Estimated by a model fitted to DFT

Compound, Functional, Remark, Work of separation [J/m²]
Th(111) (Fm-3m) grown on BaSiF6(11-20) (R-3m), ML-r2SCAN+rVV10, this method failed a lab check: work of separation, 0.65
TiSe2(0001) (P-3m1) grown on Ag3PO4(110) (P-43n), ML-r2SCAN+rVV10, this method failed a lab check: work of separation, 0.63